## triclinic C$_{24}$H$_{28}$Cl$_{10}$N$_2$O$_6$ (space group P$\bar{1}$, No. 2)
ML-HSE results
predicted VBM–CBM gap: 4.6 eV

## GaNbO4 (space group I41md)
ML-HSE results
predicted VBM–CBM gap: 3.6 eV

## orthorhombic MnGaAg$_3$SeF$_8$ (space group Amm2, No. 38)
ML-HSE results
predicted VBM–CBM gap: 1.5 eV

## orthorhombic Sb$_6$P$_4$O$_{15}$ (space group Cmme, No. 67)
ML-evGW0 results
predicted VBM–CBM gap: 4.9 eV

## rhombohedral SrBi$_2$SnO$_6$ (space group R3, No. 146)
ML-HSE results
predicted VBM–CBM gap: 4.1 eV

## monoclinic Ba$_4$MgRu$_3$O$_{12}$ (space group C2/m, No. 12)
ML-HSE results
predicted VBM–CBM gap: 1.8 eV

## rhombohedral Ac$_4$Be$_3$O$_9$ (space group R32, No. 155)
ML-HSE results
predicted VBM–CBM gap: 5.3 eV

## orthorhombic Dy$_2$TeS$_2$ (space group Pnma, No. 62)
ML-HSE results
remark: 4f levels left out
predicted VBM–CBM gap: 0.8 eV

## rhombohedral Mn$_2$GaCr$_3$Se$_8$ (space group R$\bar{3}$m, No. 166)
ML-HSE results
predicted VBM–CBM gap: 1.0 eV

## K2RaCaI6 (space group P-4)
ML-HSE results
predicted VBM–CBM gap: 4.9 eV

## C10H9BrClBiO2 (space group P21)
ML-HSE results
predicted VBM–CBM gap: 3.9 eV

## trigonal Na$_4$U$_2$V$_3$Br$_5$Cl$_{15}$ (space group P$\bar{3}$, No. 147)
ML-HSE results
predicted VBM–CBM gap: 1.9 eV

## monoclinic Ca$_2$ZnTe$_3$O$_{12}$ (space group C2/m, No. 12)
ML-HSE results
predicted VBM–CBM gap: 3.5 eV

## Lu2ZnO4 (space group Fd-3m)
ML-HSE results
predicted VBM–CBM gap: 4.1 eV

## SrCu2TiO4 (space group C2/c)
ML-HSE results
predicted VBM–CBM gap: 3.0 eV

## Na3V2AlO8 (space group P-3m1)
ML-HSE results
predicted VBM–CBM gap: 4.9 eV

## triclinic Cs$_4$Ga$_2$Se$_5$ (space group P$\bar{1}$, No. 2)
ML-DD-RSH-CAM with spin-orbit coupling results
predicted VBM–CBM gap: 4.3 eV

## tetragonal Cd$_3$MoN$_4$ (space group I$\bar{4}$2m, No. 121)
ML-HSE results
predicted VBM–CBM gap: 2.0 eV

## monoclinic C$_2$O$_2$Cl$_4$ (space group P2$_1$/c, No. 14)
ML-HSE results
predicted VBM–CBM gap: 6.2 eV

## rhombohedral Mg$_2$MnHfO$_6$ (space group R3, No. 146)
ML-HSE results
predicted VBM–CBM gap: 3.8 eV

## trigonal MgZrN$_2$ (space group P$\bar{3}$m1, No. 164)
an ML model of an optimally tuned hybrid results
predicted VBM–CBM gap: 2.2 eV

## triclinic La$_2$Al$_2$Cu$_2$TeSe$_6$ (space group P1, No. 1)
ML-HSE results
predicted VBM–CBM gap: 2.0 eV

## rhombohedral Rb$_2$GdTe$_3$O$_{12}$ (space group R$\bar{3}$m, No. 166)
ML-HSE results
predicted VBM–CBM gap: 0.0 eV

## triclinic VO$_2$Cl (space group P1, No. 1)
ML-DD-r²SCANH results
predicted VBM–CBM gap: 3.3 eV

## tetragonal Co$_9$Se$_8$Cl$_2$ (space group P4$_2$/nmc, No. 137)
ML-HSE results
predicted VBM–CBM gap: 1.2 eV

## trigonal VSb$_4$Pb$_3$O$_{16}$ (space group P$\bar{3}$1m, No. 162)
ML-HSE results
predicted VBM–CBM gap: 1.6 eV

## ZnInAsS (space group Pmm2)
ML-HSE results
predicted VBM–CBM gap: 0.9 eV

## Cd3Zn(SH)SeS2Cl (space group P21/m)
ML-HSE06+D3 results
predicted VBM–CBM gap: 2.5 eV

## HfTa2O7 (space group Cm)
ML-HSE results
predicted VBM–CBM gap: 4.5 eV

## orthorhombic RuOCl$_2$ (space group Immm, No. 71)
ML-HSE results
predicted VBM–CBM gap: 1.5 eV

## hexagonal CaHfN$_2$ (space group P6$_3$mc, No. 186)
ML-DD-RSH-CAM with spin-orbit coupling results
predicted VBM–CBM gap: 1.9 eV

## monoclinic Pr$_5$Fe$_2$O$_{12}$ (space group C2/m, No. 12)
ML-HSE results
remark: 4f levels left out
predicted VBM–CBM gap: 1.2 eV